# Values estimated by a neural network for materials that may not exist

When non-crystalline Al$_{0.82}$Bi$_{0.18}$O$_{0.61}$N$_{0.59}$ is calculated with ML-r²SCAN with HSE06's shift (remark: a learned potential made the glass; this method failed a lab check), the estimated optical band gap (Tauc) is 3.37 eV.

We ran ML-r²SCAN+rVV10 with HSE06 band edges on Ni(111) on thortveitite-type Y$_{2}$Si$_{2}$O$_{7}$(110) and found that its n-type Schottky barrier height is 2.59 eV.

When BaY2Mg2C3 (space group I4/mmm) is calculated with ML-DFT (r2SCAN), the plasma energy ħω_p (r2SCAN) is 2.34 eV.

We ran ML-r²SCAN with HSE06 band edges on a substitutional F impurity at the O site in OS$_{2}$Y$_{2}$ (space group P2$_{1}$/c, #14) (in the growth that favours it most) (remark: further charges may be stable) and found that its energy of defect formation with the Fermi level at the gap centre is -0.49 eV.